ML-r2SCAN gives SrRuPdAs2 (I-4m2) an E_form of -0.72 eV atom⁻¹.

ML-r2SCAN gives Au₈MgPt₂ (C2/m, no. 12) an E_form of -0.16 eV atom⁻¹.